Estimates for ideal, clean interfaces

| compound | method | remark | interfacial work of separation [J m-2] |
|---|---|---|---|
| Fm-3m Ag(100) on P-43m Cu3VS4(100) | ML-estimated r²SCAN+rVV10 | this method failed a lab check: work of separation | 1.1 |
| Zr(0001) on Nb2C(0001) (anti-CdI2 structure) | ML-estimated r²SCAN+rVV10 | this method has passed no lab check, and failed one on pairs that react | 4.5 |
| Ir2P(111) [Fm-3m]/Ti(0001) [P63/mmc] | ML-estimated r²SCAN+rVV10 | - | 5.3 |
| Fm-3m Co2FeAl(111) on P-3m1 Sm2O2S(0001) | ML-estimated r²SCAN+rVV10 | this method failed a lab check: work of separation | 2.5 |
| Cu3Sn(100) [Pmmn]/TmIn3(111) [Pm-3m] | ML-estimated r²SCAN+rVV10 | - | 1.9 |
| Pd3S(001) [Cmcm]/TiSi2(010) [Cmcm] | ML-estimated r²SCAN+rVV10 | - | 3.4 |
| MgH2(110) [P42/mnm]/RbLaS2(0001) [R-3m] | ML-estimated r²SCAN+rVV10 | - | 0.2 |
| Pd(100) [Fm-3m]/ZrGe2(021) [Cmcm] | ML-estimated r²SCAN+rVV10 | - | 3.6 |
| Fm-3m Pt(100) on P212121 BaGeO3(001) | ML-estimated r²SCAN+rVV10 | this method failed a lab check: work of separation | 1 |
| LaScO3(001) [Pnma]/GaAs(110) [F-43m] | ML-estimated r²SCAN+rVV10 | - | 1.3 |
| Zn(0001) [P63/mmc]/Al(100) [Fm-3m] | ML-estimated r²SCAN+rVV10 | - | 1.4 |
| KH(100) [Fm-3m]/Sm2O2Te(101) [I4/mmm] | ML-estimated r²SCAN+rVV10 | - | 0.6 |
| RuAs2(101) [Pnnm]/RuTe2(100) [Pa-3] | ML-estimated r²SCAN+rVV10 | - | 2 |
| Pm-3m TmAu(110) on I4/mmm Y2BiO2(101) | ML-estimated r²SCAN+rVV10 | - | 1.7 |
| ZnCN2(110) [I-42d]/In2Ge2O7(010) [C2/m] | ML-estimated r²SCAN+rVV10 | - | 1 |
| RuAl(110) on ScPO4(100) (zircon structure) | ML-estimated r²SCAN+rVV10 | this method failed a lab check: a work of adhesion's change between two substrates | 0.7 |
| ZrRu(110) [Pm-3m]/NbIr(100) [P4/mmm] | ML-estimated r²SCAN+rVV10 | - | 4.8 |
| ZrTe2(0001) [P-3m1]/CoAl(110) [Pm-3m] | ML-estimated r²SCAN+rVV10 | - | 1 |
| InTe(100) [Fm-3m]/BAs(100) [F-43m] | ML-estimated r²SCAN+rVV10 | this method failed a lab check: work of separation | 0.9 |
| ThIr5(11-21) [P6/mmm]/C(111) [Fd-3m] | ML-estimated r²SCAN+rVV10 | this method failed a lab check: work of separation | 4.8 |
| IrGe(001) [Pnma]/NbPd3(112) [I4/mmm] | ML-estimated r²SCAN+rVV10 | - | 3.4 |
| Pt2Te3(0001) [R-3m]/V2O5(001) [P21/m] | ML-estimated r²SCAN+rVV10 | this method failed a lab check: work of separation | 0.4 |
| Ti3SiC2(0001) [P63/mmc]/Ni3Si(111) [Pm-3m] | ML-estimated r²SCAN+rVV10 | - | 4.7 |
| In(001) [I4/mmm]/CdS(10-10) [P63mc] | ML-estimated r²SCAN+rVV10 | this method failed a lab check: work of separation | 0.6 |
| ScPdSb(110) [F-43m]/MgF2(110) [P42/mnm] | ML-estimated r²SCAN+rVV10 | - | 1.2 |
| Cd(0001) [P63/mmc]/ScNbO4(110) [P2/c] | ML-estimated r²SCAN+rVV10 | this method failed a lab check: work of separation | 0.4 |
| YAlO3(110) [Pnma]/InF3(0001) [R-3c] | ML-estimated r²SCAN+rVV10 | - | 1.5 |
| PtIn2(111) [Fm-3m]/NiSb2(010) [Pnnm] | ML-estimated r²SCAN+rVV10 | - | 1.4 |
| La2O3(01-11) [P-3m1]/CeO2(111) [Fm-3m] | ML-estimated r²SCAN+rVV10 | - | 1.4 |
| BaNb7O9(001) [P4/mmm]/VH2(110) [Fm-3m] | ML-estimated r²SCAN+rVV10 | - | 1.8 |
| Sm2O2Te(103) [I4/mmm]/LiAlSi(110) [F-43m] | ML-estimated r²SCAN+rVV10 | - | 1.1 |
| W2B(001) [I4/mcm]/Ba2NF(10-14) [R-3m] | ML-estimated r²SCAN+rVV10 | this method failed a lab check: work of separation | 2.1 |